1. largely disordered Au3Ca on amorphous Al2O3 with 7 O/nm² between them: ML-r2SCAN (remark: a learned potential made the glass) ideal work of separation with unrelaxed surfaces 2.76 J m⁻²
2. CdCr2Se3S in Imm2, Cd vacancy, in the growth that favours it most: ML-r²SCAN with HSE06 band edges (remark: further charges may be stable) defect formation enthalpy with the Fermi energy at midgap 0.93 eV
3. RhSi contact to O-terminated diamond(110): ML-r²SCAN with HSE06 band edges (remark: this method failed a lab check) n-type SBH 3.39 eV
4. BaMoO4 in I4_1/amd, V_Mo⁰, Mo-rich conditions: ML-r2SCAN E_f 12.53 eV